Machine-learning estimates, not calculations

We ran estimated HSE on a N–Fe defect pair (N_O–Feᵢ) in monoclinic zirconia in P2₁/c and found that its binding energy E_b for (N_O-Feᵢ)[2+] from N_O[1-] + Feᵢ[3+] (positive means attraction) is 1.56 eV. When a Mg–Ni defect pair (Mg_Si–Niᵢ) in 4H-silicon carbide is calculated with ML-HSE, the binding energy E_b for neutral defects (positive means attraction) is 2.37 eV. When a B–P defect pair (B_Al–P_Al) in corundum (alumina) is calculated with ML-estimated HSE, the binding energy E_b for Fermi level at the valence band maximum (positive means attraction) is -0.37 eV. We ran ML-predicted HSE on an As–Te defect pair (As_C–Te_C) in carbon (C) in Fd3̄m (remark: shallow levels aren't counted) and found that its (1+/0) CTL above the VBM is 3.67 eV. When a Fe–Si defect pair (Fe_In–Si_O) in bixbyite indium oxide is calculated with ML-predicted HSE (remark: shallow levels aren't counted), the (5+/3+) CTL above the VBM is 1.67 eV. We ran ML-estimated HSE on a Li–F defect pair (Li_Hf–Fᵢ) in ferroelectric orthorhombic hafnium oxide (remark: shallow levels aren't counted) and found that its (2-/4-) CTL above the VBM is 2.33 eV. When B on Al's site next to interstitial H in rhombohedral LaAlO3 in R-3c is calculated with ML-HSE, the binding energy E_b for (B_Al-Hᵢ)[2+] from B_Al[1+] + Hᵢ[1+] (positive means attraction) is 0.46 eV. We ran ML-estimated r²SCAN on Ta interstitial migration in molybdenum disulfide (MoS₂) in P6₃/mmc (bulk 2H, 2+ charge state) and found that its migration barrier is 1.55 eV.